Machine-learning estimates, not calculations

Hf₅Te₄ (110) (I4/m) with a TmTl (100) (Pm-3m) overlayer was studied in estimated r2SCAN+rVV10, where its work of separation equals 1.8 J/m².
Within estimated r2SCAN+rVV10, YCu₅ (11-21) (P6/mmm) with a SrSn (111) (Cmcm) overlayer is found to have a work of separation of 1.7 J/m².
Within estimated r2SCAN+rVV10, LaPb₃ (100) (Pm-3m) with a Pd₇Se₂ (001) (P2₁/c) overlayer is found to have a work of separation of 2.4 J/m².
Within estimated r2SCAN+rVV10, MnPt (101) (P4/mmm) with a RuAl (100) (Pm-3m) overlayer is found to have a work of separation of 4.6 J/m².
F-43m CuI(100) on Fm-3m NaBr(100) was studied in estimated r2SCAN+rVV10, where its work of separation equals 0.3 J/m².
Nb₃Ge (111) (Pm-3n) with a WTe₂ (001) (Pmn2₁) overlayer was studied in estimated r2SCAN+rVV10, where its work of separation equals 1.9 J/m².
Within estimated r2SCAN+rVV10, CdSnP₂ (110) (I-42d) with a Pt₂Si (101) (I4/mmm) overlayer (remark: this method failed a lab check: work of separation) is found to have a work of separation of 1.8 J/m².
Within estimated r2SCAN+rVV10, ZrO₂ (001) (P4₂/nmc) with a PtGe₂ (010) (Pnnm) overlayer (remark: this method failed a lab check: work of separation) is found to have a work of separation of 0.8 J/m².
LiC (112) (Immm) with a PbS (100) (Fm-3m) overlayer was studied in estimated r2SCAN+rVV10, where its work of separation equals 0.6 J/m².
Within estimated r2SCAN+rVV10, Pm-3m YbPd(111) on P6/mmm LaCu2(0001) is found to have a work of separation of 2.8 J/m².
Within estimated r2SCAN+rVV10, La₂GeI₂ (0001) (R-3m) with a Pt₂B (10-10) (P6₃/mmc) overlayer (remark: this method failed a lab check: work of separation) is found to have a work of separation of 0.4 J/m².
Within estimated r2SCAN+rVV10, P6/mmm YSi2(11-20) on F-43m ZnSe(111)A (remark: this method failed a lab check: work of separation) is found to have a work of separation of 0.9 J/m².
La (001)/VB (111) was studied in estimated r2SCAN+rVV10 (remark: this method has passed no lab check, and failed one on pairs that react), where its work of separation equals 2.9 J/m².
Within estimated r2SCAN+rVV10, ZrPtGe (001) (Pnma) with an InTe (111) (Fm-3m) overlayer is found to have a work of separation of 1.8 J/m².
Pnnm CaBr2(110) on P63mc BeO(11-20) was studied in estimated r2SCAN+rVV10, where its work of separation equals 0.3 J/m².
Na(110) on NbC(110) (rock salt structure) was studied in estimated r2SCAN+rVV10 (remark: this method has passed no lab check, and failed one on pairs that react), where its work of separation equals 1.7 J/m².